Estimates for ideal, clean interfaces

surrogate r2SCAN+rVV10 run on fcc Pd(100) grown on tetragonal ZrSiS(001) finished: work of separation = 2.1 J/m²
surrogate r2SCAN+rVV10 run on cubic Ge(110) grown on orthorhombic Sb2Se3(101) finished: work of separation = 0.7 J/m²
surrogate r2SCAN+rVV10 run on rutile RuO2(110) grown on cubic PdCu3(110) finished: work of separation = 1.9 J/m²
surrogate r2SCAN+rVV10 run on hexagonal PbI2(0001) grown on hexagonal LaBr3(10-10) finished: work of separation = 0.2 J/m²
surrogate r2SCAN+rVV10 run on Fm-3m Cu(100) on P63/mmc Na3P(0001) (remark: this method failed a lab check: work of separation) finished: work of separation = 1.1 J/m²
surrogate r2SCAN+rVV10 run on hexagonal Hf(0001) grown on tetragonal Cr5B3(001) finished: work of separation = 5.2 J/m²
surrogate r2SCAN+rVV10 run on hexagonal Ti3Se4(10-10) grown on cubic SrHg(110) finished: work of separation = 1.2 J/m²
surrogate r2SCAN+rVV10 run on cubic Cu3Au(110) grown on rhombohedral B(01-12) (remark: this method failed a lab check: work of separation) finished: work of separation = 3.3 J/m²
surrogate r2SCAN+rVV10 run on cubic ZnS(110) grown on cubic Cu3NbS4(100) finished: work of separation = 0.6 J/m²
surrogate r2SCAN+rVV10 run on cubic Ni3Ge(100) grown on orthorhombic HfSi(110) finished: work of separation = 4.6 J/m²
surrogate r2SCAN+rVV10 run on cubic SiGe(110) grown on perovskite YScO3(001) finished: work of separation = 1.9 J/m²
surrogate r2SCAN+rVV10 run on fcc Pt(100) grown on C15 YPt2(100) finished: work of separation = 4.3 J/m²
surrogate r2SCAN+rVV10 run on monoclinic Ag2SiS3(10-1) grown on cubic BP(111)B finished: work of separation = 0.9 J/m²
surrogate r2SCAN+rVV10 run on Os(0001) on top of LaInO3(001) (remark: this method failed a lab check: a work of adhesion's change between two substrates) finished: work of separation = 2.1 J/m²
surrogate r2SCAN+rVV10 run on orthorhombic YSi(111) grown on orthorhombic Pd3S(001) finished: work of separation = 3 J/m²
surrogate r2SCAN+rVV10 run on P6222 NbSi2(0001) on R-3m PtTe(0001) finished: work of separation = 1.4 J/m²
surrogate r2SCAN+rVV10 run on rhombohedral TiNb3O6(10-11) grown on α-Li3N(10-10) finished: work of separation = 2 J/m²
surrogate r2SCAN+rVV10 run on rhombohedral Al2O3(0001) grown on trigonal MgI2(01-11) finished: work of separation = 1.1 J/m²
surrogate r2SCAN+rVV10 run on P63/mmc V2AlC(0001) on R-3m MgB9N(0001) (remark: this method failed a lab check: work of separation) finished: work of separation = 4.8 J/m²
surrogate r2SCAN+rVV10 run on hexagonal Nb4AlC3(0001) grown on ε-GaSe(0001) (remark: this method failed a lab check: work of separation) finished: work of separation = 1.3 J/m²
surrogate r2SCAN+rVV10 run on Hf(0001) on top of BaSO4(100) (remark: this method failed a lab check: a work of adhesion's change between two substrates) finished: work of separation = 1.1 J/m²
surrogate r2SCAN+rVV10 run on Fm-3m Ag(110) on I-42d SiO2(100) (remark: this method failed a lab check: work of separation) finished: work of separation = 1.6 J/m²
surrogate r2SCAN+rVV10 run on orthorhombic CrSBr(001) grown on sulvanite-type Cu3TaTe4(110) finished: work of separation = 0.2 J/m²
surrogate r2SCAN+rVV10 run on cubic TiC(100) grown on cubic BaNbO3(100) finished: work of separation = 1.8 J/m²
surrogate r2SCAN+rVV10 run on tetragonal MoSi2(001) grown on cubic YSe(100) finished: work of separation = 1.9 J/m²
surrogate r2SCAN+rVV10 run on Ce(001) on top of Y2Si2O7(110) (remark: this method failed a lab check: a work of adhesion's change between two substrates) finished: work of separation = 1.3 J/m²
surrogate r2SCAN+rVV10 run on cubic SnTe(111) grown on cubic K2O(111) finished: work of separation = 1.1 J/m²
surrogate r2SCAN+rVV10 run on Fd-3m Ca2Ta2O7(110) on R-3c NdAlO3(10-14) finished: work of separation = 1.2 J/m²
surrogate r2SCAN+rVV10 run on rock-salt NdSb(100) grown on tetragonal TaAs(001) finished: work of separation = 2.1 J/m²
surrogate r2SCAN+rVV10 run on α-SnWO4(010) grown on rhombohedral ZnPdF6(01-12) finished: work of separation = 2 J/m²
surrogate r2SCAN+rVV10 run on cubic InAs(110) grown on spinel MgSc2S4(110) finished: work of separation = 0.6 J/m²
surrogate r2SCAN+rVV10 run on orthorhombic LaFeO3(100) grown on orthorhombic Sb2S3(100) finished: work of separation = 0.5 J/m²